{"formula": "NbO on AlN(0001)", "xc": "ML-r2SCAN with HSE06 band edges", "remark": "this method failed a lab check", "φBn [eV]": 2.08}
{"formula": "ScSb/Ge(111) metal-semiconductor junction", "xc": "ML-r2SCAN with HSE06 band edges", "remark": "this method failed a lab check", "φBn [eV]": 0.35}